Machine-learning estimates, not calculations

* α-quartz silica, beryllium–cadmium complex (Be_i–Cd_Si): ML-estimated HSE06 binding energy (positive if they attract) (between neutral defects) 9.2 eV
* monoclinic HfO2 (P21/c), Nb on Hf's site next to interstitial F: estimated HSE06 binding energy (positive if they attract) (Nb_Hf(0) + F_i(-1) → Nb_Hf–F_i(-1)) 0.14 eV
* silicon (Si), vanadium in an interstitial position next to the silicon self-interstitial: ML-predicted HSE06 binding energy (positive if they attract) (Si_i(0) + vanadium_i(0) → Si_i–vanadium_i(0)) 2.46 eV
* 4H-silicon carbide, sodium–cadmium complex (NaSi–CdC): ML-predicted HSE06 binding energy (positive if they attract) (Fermi level at the valence band's top) 3.05 eV
* θ-alumina (C2/m, monoclinic), niobium–chlorine complex (NbAl–ClO): surrogate HSE06 binding energy (positive if they attract) (Cl_O(+1) + Nb_Al(+1) → Cl_O–Nb_Al(+2)) -0.39 eV